Calculated results with some random noise added

{"compound": "wurtzite ZnO", "space_group": "P63mc", "system": "Sn on Zn's site next to a vacancy of Zn", "method": "approximate HSE", "association energy for Fermi level in the middle of the gap (energy released on pairing) [eV]": 2.17}
{"compound": "wurtzite gallium nitride", "space_group": "P6_3mc", "system": "Ca-Al pair (CaGa–AlGa)", "method": "approximate HSE", "association energy for (Al_Ga–Ca_Ga)^- from Al_Ga^0 + Ca_Ga^- (energy released on pairing) [eV]": 0.09}
{"compound": "monoclinic hafnium oxide", "space_group": "P2_1/c", "system": "F-Zr pair (F_i–Zr_Hf)", "method": "approximate HSE", "remark": "Zr_Hf–F_i can rearrange into a lower defect; F_i can rearrange into a lower defect", "association energy for (Zr_Hf–F_i)^- from Zr_Hf^0 + F_i^- (energy released on pairing) [eV]": 0.08}
{"compound": "HZO", "space_group": "Pc", "system": "H-Sr pair (H_i–Sr_Hf), ordered alloy phase", "method": "approximate HSE", "association energy for (Sr_Hf–H_i)^3- from Sr_Hf^2- + H_i^- (energy released on pairing) [eV]": 0.4}
{"compound": "4H-silicon carbide", "space_group": "P6_3mc", "system": "O-Ti pair (O_i–Ti_Si)", "method": "approximate HSE", "association energy for (Ti_Si–O_i)^0 from Ti_Si^0 + O_i^0 (energy released on pairing) [eV]": 0.97}
{"compound": "α-alumina", "system": "vacancy-C pair (VO–CAl)", "method": "approximate HSE", "remark": "C_Al–v_O can rearrange into a lower defect", "association energy for (C_Al–V_O)^+ from C_Al^+ + V_O^0 (energy released on pairing) [eV]": 1.98}
{"compound": "baddeleyite (zirconia)", "system": "Nb-F pair (NbZr–FO)", "method": "approximate HSE", "association energy for (F_O–Nb_Zr)^+ from F_O^+ + Nb_Zr^0 (energy released on pairing) [eV]": 0.14}
{"compound": "α-quartz silica", "space_group": "P3_221", "system": "Li-Al pair (Li_i–Al_Si)", "method": "approximate HSE", "association energy for (Al_Si–Li_i)^+ from Al_Si^0 + Li_i^+ (energy released on pairing) [eV]": 0.61}
{"compound": "beta-silicon nitride", "space_group": "P6_3/m", "system": "Ge-C pair (GeSi–CN)", "method": "approximate HSE", "association energy for (C_N–Ge_Si)^0 from C_N^0 + Ge_Si^0 (energy released on pairing) [eV]": 0.21}
{"compound": "C", "space_group": "Fd-3m", "system": "As on C's site next to interstitial C", "method": "approximate HSE", "association energy for (As_C–C_i)^+ from As_C^+ + C_i^0 (energy released on pairing) [eV]": 1.44}
{"compound": "α-quartz germanium dioxide", "system": "N-Al pair (NO–AlGe)", "method": "approximate HSE", "association energy for (Al_Ge–N_O)^- from Al_Ge^- + N_O^0 (energy released on pairing) [eV]": -0.59}